Properties predicted by machine learning for possibly hypothetical materials

We ran ML-PBEsol on the LiCoAl2 (331) surface (Fm-3m, no. 225) and found that its work function φ is 3.75 eV.

When the CoZnGa2 (201) surface (P4_2/mnm, no. 136) is calculated with ML-r2SCAN, the work function φ is 4.38 eV.

When the Hf4ZnC2P (0001) surface (P-6m2, no. 187) is calculated with ML-r2SCAN, the work function φ is 4.75 eV.

When the (112) surface of La2P (I4/mmm) is calculated with ML-r2SCAN, the work function φ is 2.69 eV.

When the MnCoAs2 (011) surface (P2_1/m, no. 11) is calculated with ML-r2SCAN, the work function φ is 4.93 eV.

We ran ML-PBEsol on a (100)-oriented surface of HfC (hafnium carbide) (Fm-3m, no. 225) and found that its work function φ is 4.25 eV.

When the Mg2PdCd2 (105) surface (I4/mmm, no. 139) is calculated with ML-r2SCAN, the work function φ is 3.96 eV.

We ran ML-r2SCAN on the RbPd2As2 (101) surface (Pnma, no. 62) and found that its work function φ is 3.05 eV.